{"formula": "Si–C–N–H glass (78 at.% Si, 9 at.% C, 5 at.% N and 8 at.% H, 2.580 g/cc)", "xc": "ML-r²SCAN+rVV10", "remark": "a learned potential made the glass", "formation energy [eV/atom]": 0.16}
{"formula": "non-crystalline Mo10Ta66Ti24", "xc": "ML-r2SCAN meta-GGA", "remark": "a learned potential made the glass", "formation energy [eV/atom]": 0.16}
{"formula": "amorphous Ge30Si19Te39Se12", "xc": "ML-r²SCAN+rVV10", "remark": "a learned potential made the glass", "formation energy [eV/atom]": 0.01}
{"formula": "amorphous Hf83Ge9C8 oxide", "xc": "ML-r²SCAN+rVV10", "remark": "a learned potential made the glass", "formation energy [eV/atom]": -3.45}
{"formula": "Mo45Sn18Te37 glass", "xc": "ML-r²SCAN+rVV10", "remark": "a learned potential made the glass", "formation energy [eV/atom]": 0.04}
{"formula": "amorphous Al64Ti36 oxide", "xc": "ML-r²SCAN+rVV10", "remark": "a learned potential made the glass", "formation energy [eV/atom]": -3.25}
{"formula": "Hf0.7Zr0.21Lu0.09O1.955 glass", "xc": "ML-r²SCAN+rVV10", "remark": "a learned potential made the glass", "formation energy [eV/atom]": -3.73}
{"formula": "Zr0.44Hf0.38Si0.12Nb0.06O2.03 glass", "xc": "ML-r²SCAN+rVV10", "remark": "a learned potential made the glass", "formation energy [eV/atom]": -3.54}
{"formula": "In0.59Sn0.24Zn0.17O1.535 glass", "xc": "ML-r²SCAN+rVV10", "remark": "a learned potential made the glass", "formation energy [eV/atom]": -1.74}
{"formula": "amorphous Zn69Ga12In11Sn8 oxide", "xc": "ML-r²SCAN+rVV10", "remark": "a learned potential made the glass", "formation energy [eV/atom]": -1.66}
{"formula": "(SiO₂)₀.₆₄₄(CaO)₀.₂₂₆(Al₂O₃)₀.₀₆₈(Na₂O)₀.₀₆₂ glass", "xc": "ML-r²SCAN+rVV10", "remark": "a learned potential made the glass", "formation energy [eV/atom]": -3.06}
{"formula": "In0.4Si0.25Sn0.19W0.16O1.96 glass", "xc": "ML-r²SCAN+rVV10", "remark": "a learned potential made the glass", "formation energy [eV/atom]": -2.16}
{"formula": "amorphous Zn77Ga13Ge10 oxide", "xc": "ML-r²SCAN+rVV10", "remark": "a learned potential made the glass", "formation energy [eV/atom]": -1.65}
{"formula": "N3Ta97 glass (2.551 g/cc)", "xc": "ML-r²SCAN+rVV10", "remark": "a learned potential made the glass", "formation energy [eV/atom]": 0.34}
{"formula": "Hf0.42Al0.33Ge0.17Ti0.08O1.835 glass", "xc": "ML-r²SCAN+rVV10", "remark": "a learned potential made the glass", "formation energy [eV/atom]": -3.19}
{"formula": "B0.61Ca0.17Si0.15Al0.07O1.49 glass", "xc": "ML-r²SCAN+rVV10", "remark": "a learned potential made the glass", "formation energy [eV/atom]": -2.81}
{"formula": "non-crystalline Cu28Hf38Si34", "xc": "ML-r2SCAN meta-GGA", "remark": "a learned potential made the glass", "formation energy [eV/atom]": -0.41}
{"formula": "non-crystalline C24Co16Ta60 (2.530 g/cc)", "xc": "ML-r²SCAN+rVV10", "remark": "a learned potential made the glass", "formation energy [eV/atom]": -0.01}
{"formula": "non-crystalline Co72Mg13P15", "xc": "ML-r2SCAN meta-GGA", "remark": "a learned potential made the glass", "formation energy [eV/atom]": -0.10}
{"formula": "Si0.84Al0.08Mg0.08O1.88 glass", "xc": "ML-r²SCAN+rVV10", "remark": "a learned potential made the glass", "formation energy [eV/atom]": -2.98}
{"formula": "Hf0.82Si0.13Zr0.05OxNy glass (N/(N+O) = 0.85)", "xc": "ML-r²SCAN+rVV10", "remark": "a learned potential made the glass", "formation energy [eV/atom]": -1.95}
{"formula": "As29Se24Te47 glass", "xc": "ML-r²SCAN+rVV10", "remark": "a learned potential made the glass", "formation energy [eV/atom]": 0.07}
{"formula": "non-crystalline Ti49Zr51", "xc": "ML-r2SCAN meta-GGA", "remark": "a learned potential made the glass", "formation energy [eV/atom]": 0.15}
{"formula": "amorphous Ge90N10 oxide", "xc": "ML-r²SCAN+rVV10", "remark": "a learned potential made the glass", "formation energy [eV/atom]": -1.70}